Predictions of a model fitted to DFT for materials that may not exist (not simulated directly):

When a (0001) slab of BaBi$_{2}$O$_{6}$ in P-31m (from the bulk band edges) is calculated with ML-HSE06, the ionization potential is 6.1 eV.

When a (101) slab of Li$_{2}$SnTeO$_{6}$ in Pnn2 (from the bulk band edges) is calculated with ML-HSE06, the ionization potential is 8.3 eV.

When a (211) slab of Ca$_{3}$PbS$_{4}$ in I-43m (from the bulk band edges) is calculated with ML-r2SCAN+rVV10, the ionization potential is 4.8 eV.

We ran ML-HSE06 on the (010) surface of ZnMnF4 in Cmmm (from the bulk band edges) and found that its ionization potential is 7.5 eV.

We ran ML-HSE06 on a (10-1) slab of Sn$_{2}$H$_{3}$CTaO$_{3}$Cl$_{2}$ in P-1 (from the bulk band edges) and found that its ionization potential is 6.4 eV.

When a (001) slab of BiMnO(SbO$_{4}$) in P-1 (from the bulk band edges) is calculated with ML-HSE06, the ionization potential is 5.7 eV.

When a (001) slab of niobium(V) oxynitride (NbON) in P2$_{1}$/c (from the bulk band edges) is calculated with ML-r²SCAN, the ionization potential is 7.2 eV.

We ran ML-HSE06 on the (11-1) surface of KNa3Ga4Te8 in P2 (from the bulk band edges) and found that its ionization potential is 5.3 eV.

When a (10-10) slab of YNb$_{3}$Se$_{6}$ in P6$_{3}$/mcm (from the bulk band edges) is calculated with ML-HSE06, the ionization potential is 4.4 eV.

We ran ML-HSE06 on a (332) slab of BaGa$_{2}$Se$_{4}$ in P4/nbm (from the bulk band edges) and found that its ionization potential is 6.1 eV.

We ran ML-r2SCAN+U on a (110) slab of BaAs$_{2}$O$_{4}$ in C222$_{1}$ (from the bulk band edges) and found that its ionization potential is 5.5 eV.

We ran ML-r²SCAN on the (110) surface of La4ScIn2Se2F13 in P-1 (from the bulk band edges) and found that its ionization potential is 4.7 eV.

When a (10-11) slab of Ba$_{2}$CeCd$_{2}$As$_{4}$ in R-3m (from the bulk band edges) is calculated with ML-HSE06, the ionization potential is 3.7 eV.

We ran ML-r2SCAN+U on the (001) surface of Mn3S4 in I41/amd (from the bulk band edges) and found that its ionization potential is 5.7 eV.

We ran ML-r2SCAN+rVV10 on a (010) slab of ordered Mg$_{0.5}$Zn$_{0.5}$As$_{2}$ in F222 (from the bulk band edges) and found that its ionization potential is 5.2 eV.

When a (211) slab of chromium(III) nitride (CrN) in Immm (from the bulk band edges) is calculated with ML-r²SCAN, the ionization potential is 4.8 eV.

We ran ML-HSE06 on a (100) slab of CsRbSe in C2/c (from the bulk band edges) and found that its ionization potential is 3.1 eV.

When a (010) slab of RaMg$_{2}$Cl$_{6}$ in Cmmm (from the bulk band edges) is calculated with ML-HSE06, the ionization potential is 8.3 eV.

We ran ML-HSE06 on a (110) slab of ZnSc$_{2}$O$_{4}$ in Fd-3m (from the bulk band edges) and found that its ionization potential is 6.7 eV.

When a (11-1) slab of ordered Ba$_{1.5}$Sr$_{1.5}$Lu$_{4}$O$_{9}$ in C2 (from the bulk band edges) is calculated with ML-HSE06, the ionization potential is 5.2 eV.

When a (11-23) slab of W$_{6}$OBr$_{3}$Cl$_{7}$ in R32 (from the bulk band edges) is calculated with ML-HSE06, the ionization potential is 6.5 eV.

When a (011) slab of dicopper sulfate (Cu$_{2}$SO$_{4}$) in Fddd (from the bulk band edges) is calculated with ML-r2SCAN+rVV10, the ionization potential is 5.2 eV.

We ran ML-HSE06 on the (10-14) surface of SrSn(BO3)2 in R-3 (from the bulk band edges) and found that its ionization potential is 7.9 eV.

When a (0001) slab of C$_{16}$H$_{13}$N$_{3}$O$_{3}$ in R3 (from the bulk band edges) is calculated with ML-r²SCAN, the ionization potential is 5.3 eV.